Approximate values: calculated results with some random noise added.

The approximate r2SCAN prediction for the energy of the highest-lying transition state in which the impurity atom moves of vacancy-assisted diffusion of substitutional C on O sites in α-quartz SiO₂ (P3₂21, doubly negative) (remark: The r2SCAN search in the smaller supercell gave a path whose top lies 0.4 eV above this path's highest saddle in that same cell; In r2SCAN a form with the empty site further from the guest, or the host further rearranged, lies up to 0.8 eV below the lowest compact form; The r2SCAN search in 72 sites also met a path whose top is at only about 4.2 eV; The lowest form's or the saddle's largest moves, in the smaller cell and then in HSE06, add up to over 0.8 Å, so HSE06's value is less sure) is 4.67 eV.
Question: For Al migration by the vacancy mechanism in BAs (F-43m, zinc-blende, on B's site, paired with a vacancy of B, charge -3) (remark: The r2SCAN search in 216 sites also met a path whose top is at only about 3.4 eV), what is the energy of the highest-lying transition state in which the impurity atom moves in approximate HSE06? Answer: about 1.38 eV.
Checked the approximate r2SCAN energy of the highest-lying transition state in which the impurity atom moves for vacancy-assisted diffusion of substitutional Sn on Ge sites in rutile GeO₂ (P4₂/mnm, net charge -4) and got about 2.82 eV.
The approximate r2SCAN result for the energy of the highest-lying transition state in which the impurity atom moves of vacancy-assisted diffusion of substitutional Au on Nb sites in Nb is about 1.04 eV.
Property: energy of the highest-lying transition state in which the impurity atom moves; system: vacancy-assisted diffusion of substitutional Au on Cu sites in Cu; approximate r2SCAN value: 1.05 eV.
Estimated energy of the highest-lying transition state in which the impurity atom moves for Cl migration by the vacancy mechanism in GeO2 (P42/mnm, rutile, on O's site, paired with a vacancy of O, charge +1) (approximate HSE06): about 3.1 eV.
For the energy of the highest-lying transition state in which the impurity atom moves for vacancy-assisted diffusion of substitutional S on P sites in GaP (doubly positive) (remark: The guest and the vacancy have formal charges of one sign, so they may repel, and be kept together only by the definition), the approximate HSE06 value is about 2.2 eV.
Density functional theory with approximate r2SCAN puts the energy of the highest-lying transition state in which the impurity atom moves for Cr migration by the vacancy mechanism in ZrN (Fm-3m, rock-salt, on Zr's site, paired with a vacancy of Zr) (remark: The lowest form has the vacancy as far from the guest as the definition allows, so they may repel, and be kept together only by the definition) at 2.20 eV.
With exchange and correlation described by approximate HSE06, the energy of the highest-lying transition state in which the impurity atom moves for O migration by the vacancy mechanism in SiC (F-43m, 3C, on C's site, paired with a vacancy of C, charge +2) is 2.70 eV.
The predicted energy of the highest-lying transition state in which the impurity atom moves for vacancy-assisted diffusion of substitutional Cl on O sites in tetragonal SnO (P4/nmm, singly positive), using approximate HSE06, is about 1.1 eV.
The approximate r2SCAN functional places the energy of the highest-lying transition state in which the impurity atom moves for vacancy-assisted diffusion of substitutional Zn on Ni sites in Ni at 0.58 eV.
In this work, the energy of the highest-lying transition state in which the impurity atom moves for vacancy-assisted diffusion of substitutional O on N sites in β-Si₃N₄ (P6₃/m, doubly positive) (remark: At the highest saddle the closed shell isn't the lowest electronic state) at the approximate r2SCAN level is 4.42 eV.
